Machine-learning estimates, not calculations

Compound; Symmetry; Case; Method; Result
monoclinic ZrO2; P21/c, #14; Mg-Y pair (Mg_Zr–Y_Zr); surrogate hybrid DFT (HSE06); complex binding energy (energy released on pairing) for neutral pair from neutral constituents 0.94 eV
h-BN; P63/mmc, #194; B-Mo pair (B_N–Mo_B); ML-estimated hybrid DFT (HSE06); complex binding energy (energy released on pairing) for B_N^0 + Mo_B^+ ⇌ (B_N-Mo_B)^+ 3.61 eV
beta-Ga2O3; C2/m, #12; Y-vacancy pair (Y_Ga–V_Ga); surrogate hybrid DFT (HSE06); complex binding energy (energy released on pairing) for Y_Ga^0 + V_Ga^+ ⇌ (Y_Ga-V_Ga)^+ 0.08 eV
2H-MoS2; -; Br-vacancy pair (Br_S–V_Mo); ML-hybrid DFT (HSE06); complex binding energy (energy released on pairing) for Fermi level at the conduction band minimum 2.01 eV